Machine-learning estimates, not calculations

Crystal, Case, Theory, Remark, Ε(-4/-6) − E_V [eV]
polar orthorhombic HfO2, substitutional Li on the Hf sublattice paired with W on the Hf site, ML-estimated HSE06, shallow levels aren't counted, 5.6